ML estimates for known or invented materials

When Ti6VGa (Amm2, orthorhombic) is calculated with ML-r²SCAN, the imaginary part of the interband dielectric function at 2 eV is 21.6.
We ran ML-r²SCAN on La4Cr2Ge8Pt5Rh3 (Amm2, orthorhombic) and found that its imaginary part of the interband dielectric function at 2 eV is 17.0.
When Ti2Ag2GeSiAs2 (P-4m2, tetragonal) is calculated with ML-r²SCAN, the imaginary part of the interband dielectric function at 2 eV is 20.6.
When Zr2Ru5MgB2 (P4/mbm, tetragonal) is calculated with ML-r²SCAN, the imaginary part of the interband dielectric function at 2 eV is 16.7.
When Er3NiPd (R3) is calculated with ML-r²SCAN, the imaginary part of the interband dielectric function at 2 eV is 18.6.
We ran ML-r²SCAN on Er14Si3TeIr3Au (R3m, rhombohedral) and found that its imaginary part of the interband dielectric function at 2 eV is 16.3.
When Mg3Au4In7 (C2/m, monoclinic) is calculated with ML-r²SCAN, the imaginary part of the interband dielectric function at 2 eV is 21.1.
We ran ML-r²SCAN on GaRh2P (Cmcm, orthorhombic) and found that its imaginary part of the interband dielectric function at 2 eV is 17.0.